Properties predicted by machine learning for real and hypothetical materials (not first-principles results).

When the (11-1) surface of monoclinic Ag2Al2O5 (C2/m, no. 12) is calculated with ML-r2SCAN, the E_surf is 0.75 J/m^2.
We ran ML-r2SCAN with HSE06's shift on amorphous silicon germanium titanium oxynitride (Ge/(Si+Ge+Ti) = 0.36, Ti/(Si+Ge+Ti) = 0.28, N/(N+O) = 0.36) (remark: a learned potential made the glass; this method failed a lab check) and found that its predicted optical band gap (Tauc) is 3.48 eV.
We ran ML-r2SCAN+rVV10 on monoclinic C16H22N8O (C2, no. 5) (remark: without LO-TO splitting) and found that its ω_max(Γ) is 3371 cm^-1.
When amorphous As17Si6Te77 is calculated with ML-r2SCAN with HSE06's shift (remark: a learned potential made the glass; this method failed a lab check), the predicted optical band gap (Tauc) is 0.67 eV.
When triclinic C10H12CdN4O4 (P-1, no. 2) is calculated with ML-r2SCAN+rVV10, the predicted band gap is 3.84 eV.
We ran ML-r2SCAN with HSE06 band edges on a film of La3In on AlN(000-1) (remark: this method failed a lab check) and found that its n-type SBH is 2.32 eV.
When magnesium on the lanthanum site (MgLa) in monoclinic La2O4 (C2/m, no. 12) is calculated with an ML model of the study of a defect (r2SCAN, against HSE06's band edges, with one trapped carrier's self-interaction removed) (remark: further charges may be stable), the ΔH_f of the defect at E_F = E_VBM + E_g/2 in its most favorable growth limit is 0.84 eV.
When monoclinic Co3Ir3Ni2 (C2/m, no. 12) is calculated with ML-r2SCAN, the predicted band gap is 0.00 eV.
When amorphous Al58Sc31Zr7Hf4 oxynitride with 25% N is calculated with ML-r2SCAN+rVV10 (remark: a learned potential made the glass), the formation energy E_f is -2.93 eV/atom.
When monoclinic N2TaV2 (C2/m, no. 12) is calculated with ML-r2SCAN, the electron-phonon resistivity at 300 K is 32.9 micro-ohm cm.
We ran ML-r2SCAN+rVV10 with HSE06 band edges on a bismuth vacancy defect (VBi) in orthorhombic Bi2SeSr4 (Pbam, no. 55) (at the chemical potential limit most favorable to the defect) (remark: further charges may be stable) and found that its formation energy (E_F = E_g/2) is 0.80 eV.
We ran ML-HSE06 on Na2MgCrRe2Al6P12 (Cm) and found that its predicted band gap is 0.52 eV.